# Predictions of a model fitted to DFT

| Crystal | Symmetry | System | Functional | Deepest defect level measured from the nearest band edge [eV] |
|---|---|---|---|---|
| Ga6Ca5O14 | Cmc21 | Zn_Ga defect | ML-r2SCAN, against HSE06's band edges | 1.6 |